Machine-learning estimates, not calculations

ML-predicted HSE06 gives a F_O-Mn_Si pair in zirconium silicate [No. 141] a binding energy Eb (positive if bound) for (F_O–Mn_Si)³⁺ formed from F_O⁺ + Mn_Si²⁺ of -0.39 eV.